Machine-learning estimates, not calculations

F-43m CdSe(100) on P3121 BaZnO2(10-12) / ML-estimated r2SCAN+rVV10 / interface separation energy 1.62 J m-2
cubic NbO(100)/orthorhombic BaTiO3(100) interface / ML-estimated r2SCAN+rVV10 (remark: this method failed a lab check: work of separation) / interface separation energy 3.91 J m-2